Estimated by a model fitted to DFT

Q: What does estimated HSE06 give for Mg at a site normally held by Si as a nearest neighbour of the Sr-on-Si substitution in hafnon (HfSiO4)?
A: The pair binding energy (Mg_Si(-2) + Sr_Si(-1) → Mg_Si–Sr_Si(-3)) is -0.12 eV.

Q: What does ML-estimated HSE06 give for a Mg atom occupying a B site next to Si substituting for B in zinc-blende BAs?
A: The reaction energy gain for Mg_B(-1) + Si_B(+1) → Mg_B–Si_B(0) is 0.39 eV.

Task: estimate the surrogate HSE06 result for a pair made of a substitutional N impurity at the O site and a vanadium interstitial defect in cassiterite (O2Sn).
Answer: Eb (N(O)^{4+} + vanadium(i)^{3+} → (N(O)-vanadium(i))^{7+}, isolated defects minus complex) -2.59 eV

Q: What does estimated HSE06 give for Hf occupying one Ga site with the C-on-P substitution as its nearest neighbour in zinc-blende GaP in F-43m?
A: The complex binding energy with E_F at the conduction band's bottom is 0.58 eV.

Q: What does surrogate HSE06 give for Fe on Si's site next to interstitial K in alpha-quartz SiO2 in P3221?
A: The energy lowering upon pairing, Fe_Si(-1) + K_i(+1) → Fe_Si–K_i(0) is 1.28 eV.

Task: estimate the surrogate HSE06 result for the 1NN complex of a single Zr vacancy with N substituting for O in monoclinic ZrO2.
Answer: E_B (neutral) 4.47 eV

Task: estimate the estimated HSE06 result for a K_i interstitial beside a Bi atom occupying a Si site in c-Si.
Answer: binding energy in the neutral charge state 0.11 eV

Task: estimate the ML-estimated HSE06 result for a single N atom replacing O and an interstitial Cu atom side by side in hexagonal La2O3.
Answer: reaction energy gain for N_O(+3) + Cu_i(+2) → N_O–Cu_i(+5) -0.34 eV

Task: estimate the ML-estimated HSE06 result for the first-neighbour pair formed by C at a site normally held by Ge and a single Mn atom replacing Ge in hexagonal GeO2.
Answer: pair binding energy at total charge 0 0.47 eV

Task: estimate the estimated HSE06 result for an aluminum atom occupying a gallium site paired with a nitrogen atom at an interstitial site in zinc-blende GaAs.
Answer: complex binding energy for total charge +1 0.33 eV

Task: estimate the estimated HSE06 result for a vacancy of O next to interstitial Be in α-Al2O3 in R-3c.
Answer: complex binding energy with E_F at mid-gap 2.01 eV

Task: estimate the surrogate HSE06 result for the 1NN complex of interstitial C with Mo substituting for W in tungstenite (WS2) in P63/mmc.
Answer: binding energy (Fermi level at mid-gap) 0.25 eV

Task: estimate the ML-HSE06 result for an extra, interstitial Li atom beside a Hf vacancy in polar orthorhombic HfO2.
Answer: binding energy (positive if they attract) (v_Hf(-1) + Li_i(+1) → v_Hf–Li_i(0)) 2.03 eV

Task: estimate the estimated HSE06 result for a Sr_Zn substitution paired with a vacancy on the Zn site in cubic ZnS.
Answer: binding energy (attraction positive) for Sr_Zn(0) + v_Zn(0) → Sr_Zn–v_Zn(0) 0.73 eV

Task: estimate the surrogate HSE06 result for Sn on the Si site next to a F_i interstitial in SiGe, ordered as zinc blende (the real alloy is random).
Answer: binding energy (positive if they attract) (Sn_Si(0) + F_i(-1) → Sn_Si–F_i(-1)) 0.06 eV

Q: What does surrogate HSE06 give for the Na_Mg-Cu_i complex in MgO in Fm-3m?
A: The binding energy (attraction positive) for Na_Mg(-1) + Cu_i(+3) → Na_Mg–Cu_i(+2) is 1.5 eV.

Task: estimate the surrogate HSE06 result for the nearest-neighbour pair of an extra Co atom between lattice sites and O on the C sublattice in C in Fd-3m.
Answer: pair binding energy at total charge 0 3.8 eV

Task: estimate the surrogate HSE06 result for the Mo_Ga-Zr_Ga pair in wurtzite GaN.
Answer: binding energy (Fermi level at the conduction band's bottom) 0.37 eV

Q: What does surrogate HSE06 give for Fe on Zr's site next to a vacancy of O in ZrSiO4 in I41/amd?
A: The binding energy (positive if they attract) (Fe_Zr(-1) + v_O(0) → Fe_Zr–v_O(-1)) is 0.6 eV.

Task: estimate the estimated HSE06 result for substitutional Ta on the Ti sublattice beside a Ge atom occupying a Ti site in anatase TiO2.
Answer: neutral complex dissociation energy 0.02 eV

Task: estimate the ML-predicted HSE06 result for a nearest-neighbor pair of sulfur at an oxygen site and oxygen replacing a gallium atom in InGaZnO4 in P2/m (an ordered alloy).
Answer: binding energy of the 0 complex 1.52 eV

Q: What does surrogate HSE06 give for a nearest-neighbor pair of sulfur substituting for carbon and lithium at a silicon site in 4H-SiC in P63mc?
A: The binding energy with the Fermi level at the valence band's top is 1.63 eV.

Q: What does ML-estimated HSE06 give for a nearest-neighbor pair of a Na atom at an interstitial site and Cl in place of one Ge atom in germanium?
A: The binding energy with the Fermi level at the conduction band's bottom is 1.01 eV.

Task: estimate the estimated HSE06 result for the Mn_Ga substitutional defect and a single As atom replacing O side by side in β-Ga2O3.
Answer: binding energy (positive if they attract) (As_O(-1) + Mn_Ga(-1) → As_O–Mn_Ga(-2)) -0.42 eV